Machine-learning estimates, not calculations

formula; theory; work of separation [J/m²]
R-3m Th3N4(0001)/P21/m PbTi3O7(001) interface; estimated r²SCAN+rVV10; 2.33